Pb3GeSe4 (space group Pm) was studied in ML-DFT (r2SCAN), where its static k value equals 42.9.

Within ML-DFT (r2SCAN), barium dititanate (space group Pnma, orthorhombic) is found to have a G-modulus of 52 GPa.

Within ML-r²SCAN+rVV10, a-PbGeOx (Pb:Ge = 94:6) (remark: a learned potential made the glass) is found to have an energy of formation ΔEf of -1.28 eV per atom.

ZnBe3Te4 (space group P63mc) was studied in ML-DFT (r2SCAN), where its predicted Eg equals 2.34 eV.

Within ML-r²SCAN+rVV10, ordered Mg₅.₅Zn₀.₅NO₁₀H₇F₄ (space group P1, triclinic) is found to have a G-modulus of 21.6 GPa.

Within ML-DD-RSH-CAM, fluorine-site sulfur in lithium hexafluorotantalate (space group R3̄, rhombohedral) (remark: further charges may be stable) is found to have a (0/-) charge transition level above the VBM of 8.33 eV.

a Ni₅Pr₂Ge₄(0 0 1) slab (space group C2/m, monoclinic) was studied in an ML model of the study of adsorption in HSE06 (starting from r²SCAN's structures), where its E_ads(Cl) from HSE06 equals -2.23 eV.

The Au_Sn–Sn_Au double antisite in Sn₂InAu₂ (space group P2₁/m, monoclinic) (charge: 0) was studied in ML-DFT (r2SCAN), where its ΔE for site exchange of a nearby atom pair equals 0.62 eV.

an AuAl₂(111) contact to 1L SnSe was studied in ML-r²SCAN+rVV10 with HSE06 band edges (remark: this method failed a lab check), where its Schottky barrier height for electrons equals 0.67 eV.

Pb(111) on CoSi2(110) (fluorite structure) was studied in ML-r²SCAN+rVV10 (remark: this method failed a lab check), where its interfacial cleavage energy equals 1.57 J m⁻².

SrNiCdO₃ (space group Pbca, orthorhombic) was studied in ML-DFT (r2SCAN), where its formation enthalpy equals -1.76 eV per atom.

Rb₂N₂ (space group Pnma, orthorhombic) was studied in ML-DFT (r2SCAN), where its electron band mass equals 1.05 m₀.